These calculated values have been blurred a little, so none is exact

## zircon (ZrSiO$_4$), nearest-neighbor $\mathrm{Vac_{O}}$–$\mathrm{Vac_{Si}}$ pair
approximate HSE06 results
remark: the host may rearrange around v_O–v_Si(+1); v_O–v_Si can rearrange into a lower defect
transition level above valence band (+1/-2): 2.34 eV

## HfSiO$_4$ (I4$_1$/amd), nearest-neighbor $\mathrm{P_{Si}}$–$\mathrm{Y_{Hf}}$ pair
approximate HSE06 results
transition level above valence band (+1/0): 0.11 eV

## wurtzite BeO (P6$_3$mc), Zr hopping between interstitial positions, doubly positive
approximate HSE06 results
remark: If the spin changes on the way, to 2 unpaired electrons, the barrier in r2SCAN could be as low as 1.98 eV
migration barrier (within the (0 0 1) plane): 1.98 eV

## 4H-SiC, nearest-neighbor $\mathrm{C_{Si}}$–$\mathrm{Sc_{Si}}$ pair
approximate HSE06 results
binding energy (positive if they attract) (C_Si(0) + Sc_Si(0) → C_Si–Sc_Si(0)): 0.87 eV

## anatase TiO$_2$ (I4$_1$/amd), Mg hopping between interstitial positions, doubly positive
approximate r2SCAN results
migration barrier (in all three dimensions): 0.74 eV

## zinc-blende ZnS (F-43m), Ag on Zn's site next to Al on Zn's site
approximate HSE06 results
binding energy (positive if they attract) (Fermi level at the conduction band's bottom): 0.4 eV

## monoclinic HfO$_2$, nearest-neighbor $\mathrm{Y_{Hf}}$–$\mathrm{Cu_{i}}$ pair
approximate HSE06 results
binding energy (positive if they attract) (between neutral defects): 4.83 eV

## ZnGaInO$_4$ (P2/m), nearest-neighbor $\mathrm{W_{In}}$–$\mathrm{F_{i}}$ pair, ordered alloy structure
approximate HSE06 results
remark: F_i can rearrange into a lower defect
binding energy (positive if they attract) (Fermi level at the conduction band's bottom): 0.58 eV

## hexagonal GaN, nearest-neighbor $\mathrm{Mn_{Ga}}$–$\mathrm{S_{N}}$ pair
approximate HSE06 results
binding energy (positive if they attract) (Mn_Ga(+1) + S_N(+1) → Mn_Ga–S_N(+2)): -0.12 eV

## β-Ga$_2$O$_3$ (C2/m), nearest-neighbor $\mathrm{In_{Ga}}$–$\mathrm{H_{i}}$ pair
approximate HSE06 results
binding energy (positive if they attract) (between neutral defects): -0.15 eV

## tetragonal TiSrO$_3$ (I4/mcm), In hopping between interstitial positions, triply positive
approximate r2SCAN results
migration barrier (in all three dimensions): 0.25 eV

## zinc-blende Si$_{0.5}$Ge$_{0.5}$, nearest-neighbor $\mathrm{F_{i}}$–$\mathrm{H_{i}}$ pair, ordered alloy structure
approximate HSE06 results
remark: F_i can rearrange into a lower defect
binding energy (positive if they attract) (between neutral defects): 1.93 eV